These calculated values have been blurred a little, so none is exact

| formula | system | theory | binding energy for all-neutral constituents [eV] |
|---|---|---|---|
| monoclinic HfO2 | La_Hf-Si_Hf complex | approximate HSE06 | 1.93 |